Approximate values from a learned model

Calculations on Dy2Ag2O2TeS (P4mm) with ML-r2SCAN meta-GGA yield a magnitude of the hydrostatic piezoelectric coefficient d_h of 0.8 pC/N.